ML estimates for possibly hypothetical materials (not calculations).

* zinc diphosphide (P43212), S(P) defect: ML-r²SCAN with HSE06 band edges (remark: further charges may be stable) transition level above valence band (0/-1) 1.68 eV
* interface between CuZn(110) and TiO2-terminated cubic perovskite-type BaTiO3(001): ML-r²SCAN+rVV10 (remark: this method failed a lab check) work of separation 1.09 J/m²
* Pt6GaFe2 (C2/m): ML-DFT-r2SCAN plasma frequency 4.12 eV
* Co(0001) on KBr(110) (rock salt structure): ML-r²SCAN+rVV10 (remark: this method failed a lab check) work of separation 0.52 J/m²